Calculated results with some random noise added

The Al_Si-As_Si pair in silicon was studied in approximate HSE06, where its charge-neutral pair binding energy equals 1.68 eV.
The nearest-neighbour pair of substitutional Sn on the Zn site and Sn at a site normally held by Zn in wurtzite ZnO was studied in approximate HSE06 (remark: Sn_Zn–Sn_Zn(+4) may not be converged), where its binding energy when E_F lies at mid-gap equals -1.36 eV.
Within approximate HSE06, Mg occupying one Ga site adjacent to a single N vacancy in α-GaN is found to have a binding energy at E_F = mid-gap of 0.69 eV.
C substituting for Al as a nearest neighbour of a single Ca atom replacing Al in α-Al2O3 was studied in approximate HSE06, where its charge-conserving binding energy for C_Al(+2) + Ca_Al(+1) → C_Al–Ca_Al(+3) equals 0.19 eV.
One Ti atom in place of a host Zr atom directly beside the Sc_Zr substitutional defect in m-ZrO2 was studied in approximate HSE06 (remark: the host may rearrange around Sc_Zr–Ti_Zr(+2); the host may rearrange around Sc_Zr(+1)), where its binding energy (positive if they attract) (Sc_Zr(+1) + Ti_Zr(+1) → Sc_Zr–Ti_Zr(+2)) equals -0.07 eV.
Within approximate HSE06, a Zr_Ga substitution next to Zr in place of one Ga atom in beta-Ga2O3 [C2/m] is found to have a pair binding energy at total charge +2 of -0.24 eV.